Output of a DFT surrogate.

With ML-r2SCAN+rVV10, we obtain for amorphous Y67Sr15Ni11Si7 oxynitride with 32% N (remark: a learned potential made the glass) a density of 4.9 g/cm³. With ML-r2SCAN+rVV10, we obtain for amorphous P83Si12Ba5 oxide (remark: a learned potential made the glass) a density of 2.6 g/cm³. Calculations on amorphous Zr50Si30Al20 oxynitride with 50% N with ML-r2SCAN+rVV10 (remark: a learned potential made the glass) yield a density of 4.4 g/cm³. Calculations on SnMgSiOxNy glass (Sn:Mg:Si = 61:24:15, O:N = 50:50) with ML-r2SCAN+rVV10 (remark: a learned potential made the glass) yield a density of 5.4 g/cm³. Calculations on non-crystalline Ge58Se24La18 with ML-r2SCAN+rVV10 (remark: a learned potential made the glass) yield a density of 5.5 g/cm³. With ML-r2SCAN+rVV10, we obtain for amorphous Si80Al20 oxynitride with 66% N (remark: a learned potential made the glass) a density of 2.9 g/cm³. With ML-r2SCAN+rVV10, we obtain for amorphous Al60La22Zn18 oxide (remark: a learned potential made the glass) a density of 4.4 g/cm³. With ML-r2SCAN+rVV10, we obtain for amorphous In56Y44 oxide (remark: a learned potential made the glass) a density of 6.1 g/cm³. With ML-r2SCAN+rVV10, we obtain for amorphous Sb20S4Ge6Te70 (remark: a learned potential made the glass) a density of 5.7 g/cm³. Calculations on amorphous Si90Ca10 oxynitride with 32% N with ML-r2SCAN+rVV10 (remark: a learned potential made the glass) yield a density of 2.6 g/cm³. Calculations on non-crystalline Ga47Te27Cu26 with ML-r2SCAN meta-GGA (remark: a learned potential made the glass) yield a density of 6.1 g/cm³. Calculations on non-crystalline Ge44Sb35Te21 with ML-r2SCAN+rVV10 (remark: a learned potential made the glass) yield a density of 5.7 g/cm³. With ML-r2SCAN+rVV10, we obtain for amorphous Nb66As34 oxide (remark: a learned potential made the glass) a density of 4.1 g/cm³. Calculations on a-Mo71Pt21Fe8 with ML-r2SCAN meta-GGA (remark: a learned potential made the glass) yield a density of 12.0 g/cm³. With ML-r2SCAN+rVV10, we obtain for non-crystalline La2O3–Nb2O5–HfO2–Ta2O5 (53.4 mol% La2O3, 13.8 mol% Nb2O5, 27.6 mol% HfO2, 5.2 mol% Ta2O5) (remark: a learned potential made the glass) a density of 6.6 g/cm³. Calculations on amorphous Zn81Si19 oxide with ML-r2SCAN+rVV10 (remark: a learned potential made the glass) yield a density of 4.8 g/cm³. Calculations on non-crystalline SiO2–MgO–WO3 (58 mol% SiO2, 33 mol% MgO, 9 mol% WO3) with ML-r2SCAN+rVV10 (remark: a learned potential made the glass) yield a density of 3.1 g/cm³. Calculations on amorphous Ge39Sb30Se31 with ML-r2SCAN+rVV10 (remark: a learned potential made the glass) yield a density of 5.3 g/cm³. Calculations on non-crystalline HfO2–MgO–ZrO2 (73 mol% HfO2, 20 mol% MgO, 7 mol% ZrO2) with ML-r2SCAN+rVV10 (remark: a learned potential made the glass) yield a density of 8.4 g/cm³. Calculations on non-crystalline SiO2–BaO–P2O5–ZnO (72.9 mol% SiO2, 15.6 mol% BaO, 4.2 mol% P2O5, 7.3 mol% ZnO) with ML-r2SCAN+rVV10 (remark: a learned potential made the glass) yield a density of 3.0 g/cm³. With ML-r2SCAN+rVV10, we obtain for non-crystalline Se73S15In12 (remark: a learned potential made the glass) a density of 4.3 g/cm³. With ML-r2SCAN+rVV10, we obtain for non-crystalline ZnO–SiO2–WO3 (71 mol% ZnO, 16 mol% SiO2, 13 mol% WO3) (remark: a learned potential made the glass) a density of 5.3 g/cm³. With ML-r2SCAN+rVV10, we obtain for non-crystalline In2O3–HfO2–SnO2 (25.8 mol% In2O3, 42.8 mol% HfO2, 31.4 mol% SnO2) (remark: a learned potential made the glass) a density of 7.7 g/cm³. Calculations on amorphous Hf65Zr35 oxynitride with 49% N with ML-r2SCAN+rVV10 (remark: a learned potential made the glass) yield a density of 8.5 g/cm³. Calculations on amorphous Co64Fe23B3Ti10 with ML-r2SCAN meta-GGA (remark: a learned potential made the glass) yield a density of 8.0 g/cm³. Calculations on non-crystalline S60Ge25Se15 with ML-r2SCAN+rVV10 (remark: a learned potential made the glass) yield a density of 2.8 g/cm³. With ML-r2SCAN+rVV10, we obtain for amorphous Ge35Sb25Te29Se11 (remark: a learned potential made the glass) a density of 5.6 g/cm³. Calculations on non-crystalline In2O3–SiO2–GeO2–HfO2 (57.5 mol% In2O3, 22 mol% SiO2, 14.2 mol% GeO2, 6.3 mol% HfO2) with ML-r2SCAN+rVV10 (remark: a learned potential made the glass) yield a density of 6.2 g/cm³. With ML-r2SCAN+rVV10, we obtain for amorphous Al89Sr11 oxide (remark: a learned potential made the glass) a density of 3.3 g/cm³. With ML-r2SCAN+rVV10, we obtain for non-crystalline Te62In38 (remark: a learned potential made the glass) a density of 5.7 g/cm³. Calculations on non-crystalline Te65Se26Ge9 with ML-r2SCAN+rVV10 (remark: a learned potential made the glass) yield a density of 5.3 g/cm³. Calculations on non-crystalline In2O3–HfO2 (44.9 mol% In2O3, 55.1 mol% HfO2) with ML-r2SCAN+rVV10 (remark: a learned potential made the glass) yield a density of 7.9 g/cm³.